Surrogate-model predictions

We ran estimated r2SCAN+rVV10 on a film of LaZn5(10-10) on BaPd(010) and found that its ideal work of separation is 1.54 J m⁻².
When a film of VH2(111) on Pd4S(001) is calculated with estimated r2SCAN+rVV10, the ideal work of separation is 2.95 J m⁻².
When a film of MnPS3(001) on CsAgO(100) is calculated with estimated r2SCAN+rVV10, the ideal work of separation is 0.22 J m⁻².
When Ta(110) on top of MgB2(10−11) is calculated with estimated r2SCAN+rVV10 (remark: this method has passed no lab check, and failed one on pairs that react), the ideal work of separation is 4.11 J m⁻².
We ran estimated r2SCAN+rVV10 on a film of ZrIr3(111) on InSb(111)A (remark: this method failed a lab check: work of separation) and found that its ideal work of separation is 2.27 J m⁻².
We ran estimated r2SCAN+rVV10 on a film of TiN(100) on PaN(100) and found that its ideal work of separation is 1.99 J m⁻².
When a film of LaZn(110) on YPt2(111) is calculated with estimated r2SCAN+rVV10, the ideal work of separation is 3.02 J m⁻².
When a film of Ta2B(101) on Sb(0001) is calculated with estimated r2SCAN+rVV10, the ideal work of separation is 2.56 J m⁻².
When a film of Nb3Al2C(110) on Gd2BiO2(101) is calculated with estimated r2SCAN+rVV10, the ideal work of separation is 1.93 J m⁻².
We ran estimated r2SCAN+rVV10 on K(110) on top of Nb2C(01−11) (remark: this method has passed no lab check, and failed one on pairs that react) and found that its ideal work of separation is 0.9 J m⁻².
When R-3 Mo3Te4(10-11) on P42/mnm TiO2(110) is calculated with estimated r2SCAN+rVV10 (remark: this method failed a lab check: work of separation), the ideal work of separation is 0.27 J m⁻².
We ran estimated r2SCAN+rVV10 on Ti(0001) on top of HfC(110) (remark: this method has passed no lab check, and failed one on pairs that react) and found that its ideal work of separation is 5.21 J m⁻².